amorphous TiO2-ZrO2 (molar ratio 77:23) by ML-r2SCAN+rVV10 (remark: a learned potential made the glass) → elastic modulus (E) 128 GPa
amorphous Al57Ti28Ni15 by ML-DFT (r2SCAN) (remark: a learned potential made the glass; the modulus is about 15% above a fully relaxed glass's) → elastic modulus (E) 128 GPa
amorphous ZrO2-HfO2-BaO (molar ratio 82:14:4) by ML-r2SCAN+rVV10 (remark: a learned potential made the glass) → elastic modulus (E) 134 GPa
amorphous Te68Se17As15 by ML-r2SCAN+rVV10 (remark: a learned potential made the glass) → elastic modulus (E) 18 GPa